Estimates for ideal, clean interfaces

| crystal | theory | remark | work of separation [J/m²] |
|---|---|---|---|
| orthorhombic YSi(111)/fcc Ag(110) stack | ML-estimated r²SCAN+rVV10 | - | 1.88 |
| hexagonal Dy(10$\bar{1}$0)/ilmenite-type CaSnO$_3$(01$\bar{1}$2) stack | ML-estimated r²SCAN+rVV10 | this method failed a lab check: work of separation | 2.91 |
| cubic Ge(110)/antifluorite K$_2$Te(111) stack | ML-estimated r²SCAN+rVV10 | - | 0.33 |
| P42/mnm IrO2(101) on Fd-3m YPt2(111) | ML-estimated r²SCAN+rVV10 | - | 4.63 |
| cubic TmAu(111)/cubic HfRu(100) stack | ML-estimated r²SCAN+rVV10 | - | 3.48 |
| tetragonal HfH$_2$(101)/anti-ThCr2Si2-type La$_2$BiO$_2$(103) stack | ML-estimated r²SCAN+rVV10 | - | 1.29 |
| tetragonal CrO$_2$(100)/fcc Ag(110) stack | ML-estimated r²SCAN+rVV10 | - | 1.51 |
| WC-type ZrTe(10$\bar{1}$0)/monoclinic Bi$_2$In$_4$S$_9$(001) stack | ML-estimated r²SCAN+rVV10 | this method failed a lab check: work of separation | 0.5 |
| tetragonal GeO$_2$(100)/zircon-type NbBO$_4$(110) stack | ML-estimated r²SCAN+rVV10 | - | 1.51 |
| hexagonal Nd(0001)/hexagonal GaN(10$\bar{1}$0) stack | ML-estimated r²SCAN+rVV10 | this method failed a lab check: work of separation | 2.6 |
| Cmcm La3TaO7(001) on I41/amd BaCu2O2(001) | ML-estimated r²SCAN+rVV10 | - | 1.26 |
| hexagonal WN(0001)/hexagonal TaB$_2$(10$\bar{1}$1) stack | ML-estimated r²SCAN+rVV10 | - | 4.88 |
| cubic NaF(100)/cubic Cu$_3$TaSe$_4$(110) stack | ML-estimated r²SCAN+rVV10 | - | 0.37 |
| bcc W(110)/cubic Co$_2$MnGa(111) stack | ML-estimated r²SCAN+rVV10 | - | 5.34 |
| cubic TmAu(110)/tetragonal GeO$_2$(110) stack | ML-estimated r²SCAN+rVV10 | this method failed a lab check: work of separation | 2.41 |
| Sn(100) on CaZrO3(001) (orthorhombic perovskite structure) | ML-estimated r²SCAN+rVV10 | this method failed a lab check: a work of adhesion's change between two substrates | 0.72 |